Machine-learning estimates, not calculations

At the surrogate r²SCAN+rVV10 level, NdB3O6(10-1) [C2/c]/ZnSe(100) [F-43m] shows a work of separation of 0.44 J m⁻².
According to surrogate r²SCAN+rVV10, PaIr3(100) [Pm-3m]/ScPt3(111) [Pm-3m] has a work of separation of 4.18 J m⁻².
According to surrogate r²SCAN+rVV10, K2PdCl6(111) [Fm-3m]/BaPdS2(010) [Cmcm] has a work of separation of 0.67 J m⁻².
According to surrogate r²SCAN+rVV10, CoSi2(110) [Fm-3m]/Ti5Si3(10-10) [P6_3/mcm] has a work of separation of 4.45 J m⁻².
At the surrogate r²SCAN+rVV10 level, Sn(101) [I4_1/amd]/TbMg(100) [Pm-3m] shows a work of separation of 2.47 J m⁻².
According to surrogate r²SCAN+rVV10, Zr5Al3C(10-11) [P6_3/mcm]/V2GaC(0001) [P6_3/mmc] has a work of separation of 3.94 J m⁻².
According to surrogate r²SCAN+rVV10, PtAs2(110) [Pa-3]/ScNiBi(110) [F-43m] has a work of separation of 2.19 J m⁻².
At the surrogate r²SCAN+rVV10 level, Al(110) [Fm-3m]/TlBiS2(10-14) [R-3m] (remark: this method failed a lab check: work of separation) shows a work of separation of 1.01 J m⁻².
According to surrogate r²SCAN+rVV10, MgB2(10-10) [P6/mmm]/V3S(101) [I-42m] has a work of separation of 4.64 J m⁻².
At the surrogate r²SCAN+rVV10 level, Pm-3m MgAu(110) on P63/mmc Ta2AlC(0001) shows a work of separation of 3.45 J m⁻².
At the surrogate r²SCAN+rVV10 level, Hf(0001) [P6_3/mmc]/MnPt(001) [P4/mmm] shows a work of separation of 4.43 J m⁻².
At the surrogate r²SCAN+rVV10 level, VB(010) [Cmcm]/FeB(110) [Pnma] shows a work of separation of 5.01 J m⁻².
According to surrogate r²SCAN+rVV10, TiSi2(010) [Fddd]/Nb4N5(100) [I4/m] has a work of separation of 2.37 J m⁻².
According to surrogate r²SCAN+rVV10, Ag(111) [Fm-3m]/Ge2Sb2Te5(0001) [P-3m1] (remark: this method failed a lab check: work of separation) has a work of separation of 0.81 J m⁻².
At the surrogate r²SCAN+rVV10 level, Hf3Si2(100) [P4/mbm]/HfRu(110) [Pm-3m] shows a work of separation of 3.72 J m⁻².
According to surrogate r²SCAN+rVV10, Ni(110) [Fm-3m]/RbSmSe2(10-14) [R-3m] (remark: this method failed a lab check: work of separation) has a work of separation of 1.55 J m⁻².